Estimated by a model fitted to DFT

ML-predicted DFT (r2SCAN) gives interstitial vanadium diffusion in rhombohedral lanthanum aluminum oxide (R-3c, #167) (q=+5) a migration barrier of 2.72 eV.

surrogate DFT (r2SCAN) predicts that vacancy-mediated zirconium diffusion on the silicon sublattice in 4H-carborundum (P63mc, #186) (q=+1) has a migration barrier of 5.52 eV.

ML-estimated DFT (r2SCAN) predicts that Zn migration by the interstitial mechanism in Si3N4 (P63/m) (β-phase, charge +2) has a migration barrier of 0.06 eV.

ML-estimated DFT (r2SCAN) predicts that interstitial cobalt diffusion in orthorhombic yttrium(III) fluoride (Pnma, #62) (q=0) has a migration barrier of 0.65 eV.